Properties predicted by machine learning (not first-principles results).

With ML-r²SCAN+rVV10, we obtain for Im-3m Na(110) on P63/m LaBr3(11-20) (remark: this method failed a lab check) a work of interfacial separation of 0.27 J/m2.
With ML-DFT (r2SCAN), we obtain for K2PdH6 [Fm-3m] an estimated band gap E_g of 3.75 eV.